Estimates for ideal, clean interfaces

At the ML-r²SCAN+rVV10 level, Pnnm CuSe2(010) on Immm RbO(001) (remark: this method failed a lab check: work of separation) shows a work of separation of 0.3 J/m².

At the ML-r²SCAN+rVV10 level, LaGa2 (0001)/CuAu (101) shows a work of separation of 2.6 J/m².

According to ML-r²SCAN+rVV10, Ca4As2O (101)/RbTbS2 (0001) has a work of separation of 0.4 J/m².

At the ML-r²SCAN+rVV10 level, Mo3Te4 (01-12)/V3Sn (100) shows a work of separation of 1.8 J/m².

At the ML-r²SCAN+rVV10 level, P4/mmm NbIr(100) on P4/mbm Mo3B2(110) shows a work of separation of 5.6 J/m².

At the ML-r²SCAN+rVV10 level, ZnSiAs2 (100)/CaZrO3 (010) shows a work of separation of 0.7 J/m².

At the ML-r²SCAN+rVV10 level, Ta3AlC2 (0001)/FeRh (100) shows a work of separation of 4.7 J/m².

According to ML-r²SCAN+rVV10, Fm-3m Cu(100) on P42/nmc ZrO2(001) (remark: this method failed a lab check: work of separation) has a work of separation of 1.1 J/m².

According to ML-r²SCAN+rVV10, AuSn (10-10)/TaB (010) has a work of separation of 3.2 J/m².

At the ML-r²SCAN+rVV10 level, TaTe4 (110)/KBr (110) (remark: this method failed a lab check: work of separation) shows a work of separation of 0.2 J/m².

At the ML-r²SCAN+rVV10 level, Zr (10-11)/Ti3InN (100) shows a work of separation of 3.7 J/m².

At the ML-r²SCAN+rVV10 level, Im-3m Fe(100) on I4/mcm KInTe2(100) (remark: this method failed a lab check: work of separation) shows a work of separation of 1.5 J/m².

According to ML-r²SCAN+rVV10, Hf (0001) bonded to Ca-terminated orthorhombic perovskite-type CaTiO3 (010) (remark: this method failed a lab check: a work of adhesion's change between two substrates) has a work of separation of 1.6 J/m².

At the ML-r²SCAN+rVV10 level, Al (111) bonded to scheelite-type PbWO4 (101) (remark: this method failed a lab check: a work of adhesion's change between two substrates) shows a work of separation of 0.7 J/m².

At the ML-r²SCAN+rVV10 level, TiAl3 (112)/CuBSe2 (101) (remark: this method failed a lab check: work of separation) shows a work of separation of 1.8 J/m².

According to ML-r²SCAN+rVV10, MnIr (112)/SrRuO3 (010) has a work of separation of 3.6 J/m².

At the ML-r²SCAN+rVV10 level, ScAuSn (100)/TeO2 (101) shows a work of separation of 1.6 J/m².

According to ML-r²SCAN+rVV10, FeAl3Si2 (100)/HfSiO4 (110) (remark: this method failed a lab check: work of separation) has a work of separation of 1.3 J/m².

According to ML-r²SCAN+rVV10, I4/m Ti5Te4(100) on R-3c NdAlO3(11-20) (remark: this method failed a lab check: work of separation) has a work of separation of 0.7 J/m².

At the ML-r²SCAN+rVV10 level, ZnTiO3 (0001)/Li3As (10-10) shows a work of separation of 1.4 J/m².

According to ML-r²SCAN+rVV10, Hf3Al3C5 (0001)/BiO2 (100) (remark: this method failed a lab check: work of separation) has a work of separation of 3 J/m².

At the ML-r²SCAN+rVV10 level, Pd (100)/Bi2In4S9 (100) (remark: this method failed a lab check: work of separation) shows a work of separation of 1.6 J/m².

According to ML-r²SCAN+rVV10, YZn (100)/ThTe (111) has a work of separation of 2.1 J/m².

At the ML-r²SCAN+rVV10 level, Na (100)/LiO (10-10) (remark: this method failed a lab check: work of separation) shows a work of separation of 0.7 J/m².